| Compound | Method | Remark | Density [g/cm³] |
|---|---|---|---|
| Hf₃₀.₄Y₇.₆O₄₁.₅N₂₀.₅ glass | ML-r²SCAN+rVV10 | a learned potential made the glass | 8.95 |